Machine-learning estimates, not calculations

crystal, symmetry, case, functional, result
rutile TiO2, -, "nitrogen replacing an oxygen atom next to an extra, interstitial sodium atom", ML-HSE06, binding energy (positive if they attract) (between neutral defects) 2.22 eV
hexagonal La2O3, P-3m1, complex of C on the O site and a N atom occupying an O site, ML-predicted HSE06, defect-pair binding energy for C_O(-2) + N_O(-1) → C_O–N_O(-3) -0.25 eV
alpha-quartz SiO2, P3221, S in place of one O atom beside Be in place of one Si atom, ML-predicted HSE06, binding energy (attraction positive) for Be_Si(0) + S_O(0) → Be_Si–S_O(0) 4.26 eV
HfZrO4, Pc, "complex of P on the Hf site and Te at an O site, an ordered alloy", ML-HSE06, binding energy (positive if they attract) (P_Hf(+1) + Te_O(+6) → P_Hf–Te_O(+7)) 1.21 eV
cuprite (Cu2O), -, nearest-neighbor pair of Si in place of one O atom and As on the O site, surrogate HSE06, neutral binding energy 0.85 eV
bixbyite In2O3, Ia-3, Ti on In's site next to interstitial Ni, ML-HSE06, binding energy (positive if they attract) (between neutral defects) 0.19 eV
zinc-blende ZnTe, -, complex of beryllium replacing a zinc atom and a F_i interstitial, surrogate HSE06, energy released by the reaction Be_Zn(0) + F_i(0) → Be_Zn–F_i(0) 0.21 eV
zinc-blende SiGe, -, "complex of Bi replacing a Si atom and Pt substituting for Si, an ordered alloy", ML-predicted HSE06, neutral binding energy 0.84 eV
wurtzite GaN, -, complex of Mn on the Ga site and Zr in place of one Ga atom, estimated HSE06, binding energy of the complex formed via Mn_Ga(+1) + Zr_Ga(+1) → Mn_Ga–Zr_Ga(+2) -0.23 eV
cassiterite (SnO2), -, substitutional Ti on the Sn sublattice beside In at a Sn site, estimated HSE06, energy gain upon In_Sn(0) + Ti_Sn(0) → In_Sn–Ti_Sn(0) 0.51 eV
baddeleyite-type HfO2, -, As_Hf-In_Hf pair, surrogate HSE06, pair binding energy at total charge -4 -0.38 eV
monoclinic ZrO2, P21/c, In-on-Zr substitution next to Cl at a site normally held by O, ML-HSE06, binding energy (positive if they attract) (Fermi level at the conduction band's bottom) 0.9 eV